# Surrogate-model predictions for known or invented materials

ML-r2SCAN+rVV10 with HSE06 band edges gives a film of SnSe (100) [Pnma] on KCl (110) a valence band discontinuity ΔE_v (positive if higher in SnSe) of 2.90 eV.
ML-r2SCAN with hybrid band edges predicts that amorphous CoPO4 on InGaAs2 (remark: a learned potential made the glass; this method failed a lab check) has an electron barrier height of 2.94 eV.
ML-r2SCAN+U predicts that K4MnF6 (R-3c) has an effective mass of electrons of 0.56 m_0.
ML-r2SCAN+rVV10 predicts that Ba2 S3 Sn1 (Immm, No. 71) has an effective mass of electrons of 0.32 m_0.
ML-r2SCAN gives the interface between Ti2AlN and AlAs (001) a specific interfacial energy of 0.12 J m⁻².
ML-r2SCAN+rVV10 with HSE06 band edges predicts that the Al_Mg defect in ordered MgTe0.5S0.5 (P3m1, No. 156) (remark: further charges may be stable) has a transition level ε(+/0) measured from the VBM of 2.37 eV.
ML-r2SCAN+D3 predicts that amorphous Y–Ge–Te (7 at.% Y, 44 at.% Ge and 49 at.% Te) (remark: a learned potential made the glass) has an estimated band gap excluding tail states of 1.09 eV.
ML-r2SCANh gives Dy1 O8 Rb3 V2 (P-3m1, No. 164) (remark: without LO-TO splitting) an ω_max(Γ) of 974 cm⁻¹.
ML-HSE06 + spin-orbit coupling predicts that GaAs1−xSbx (x = 0.5)/In0.5Al0.5As0.0625P0.9375, coherently strained to (001)-oriented GaSb (remark: this method failed a lab check) has a valence band discontinuity ΔE_v (positive if higher in GaAs0.5Sb0.5) of 0.76 eV.
ML-r2SCAN+rVV10 gives C14H14FeP4O6 (P-1) a formation energy of -0.35 eV per atom.
ML-r2SCAN gives amorphous Ti–Fe–Zr–B (51 at.% Ti, 23 at.% Fe, 7 at.% Zr and 19 at.% B) (remark: a learned potential made the glass; the modulus is about 15% above a fully relaxed glass's) a modulus of elasticity of 121 GPa.
ML-r2SCAN+rVV10 gives BL ZrTeSe (remark: this method failed a lab check) a W_sep of 0.295 J m⁻².